Neural-network predictions for known or invented materials (not calculations)

With ML-r2SCAN+rVV10, we obtain for glassy Zr-Ge-O (cation ratio Zr:Ge = 63:37) (remark: a learned potential made the glass) an average number of nearest neighbors per cation of 5.7.

Calculations on glassy phosphorus lanthanum oxide (La/(P+La) = 0.29) with ML-r2SCAN+rVV10 (remark: a learned potential made the glass) yield an average number of nearest neighbors per cation of 5.0.

With ML-r2SCAN+rVV10, we obtain for amorphous Hf47Zr25La17Al11 oxide (remark: a learned potential made the glass) an average number of nearest neighbors per cation of 6.3.

Calculations on glassy ZrAlSiHfON (18.5 at.% Zr, 7.7 at.% Al, 7.3 at.% Si, 5 at.% Hf, 38.1 at.% O and 23.4 at.% N) with ML-r2SCAN+rVV10 (remark: a learned potential made the glass) yield an average number of nearest neighbors per cation of 5.4.

With ML-r2SCAN+rVV10, we obtain for amorphous Si48B45Zn7 oxide (remark: a learned potential made the glass) an average number of nearest neighbors per cation of 3.5.

Calculations on glassy MgZrTiON (37.9 at.% Mg, 6.6 at.% Zr, 6.1 at.% Ti, 22.3 at.% O and 27.2 at.% N) with ML-r2SCAN+rVV10 (remark: a learned potential made the glass) yield an average number of nearest neighbors per cation of 4.6.

Calculations on amorphous Ni57Ca35Al8 oxide with ML-r2SCAN+rVV10 (remark: a learned potential made the glass) yield an average number of nearest neighbors per cation of 5.0.

Calculations on glassy La-doped B₂O₃ (22 cation % La) with ML-r2SCAN+rVV10 (remark: a learned potential made the glass) yield an average number of nearest neighbors per cation of 4.3.

With ML-r2SCAN+rVV10, we obtain for glassy aluminum scandium silicon oxide (Sc/(Al+Sc+Si) = 0.4, Si/(Al+Sc+Si) = 0.15) (remark: a learned potential made the glass) an average number of nearest neighbors per cation of 5.0.

Calculations on glassy aluminum bismuth titanium oxide (Bi/(Al+Bi+Ti) = 0.3, Ti/(Al+Bi+Ti) = 0.12) with ML-r2SCAN+rVV10 (remark: a learned potential made the glass) yield an average number of nearest neighbors per cation of 4.9.

Calculations on glassy Y-In-O (cation ratio Y:In = 56:44) with ML-r2SCAN+rVV10 (remark: a learned potential made the glass) yield an average number of nearest neighbors per cation of 5.8.

Calculations on glassy SiHfON (32.6 at.% Si, 4.4 at.% Hf, 40.9 at.% O and 22 at.% N) with ML-r2SCAN+rVV10 (remark: a learned potential made the glass) yield an average number of nearest neighbors per cation of 4.2.